Estimates from a network trained on simulations for real and hypothetical materials (not first-principles results).

We ran ML-r²SCAN on BiSe2 (Pnnm) and found that its formation energy per atom is -0.25 eV/atom.
When monoclinic Cl<sub>4</sub>KOTa (C2, no. 5) is calculated with ML-r²SCAN, the predicted energy gap is 3.37 eV.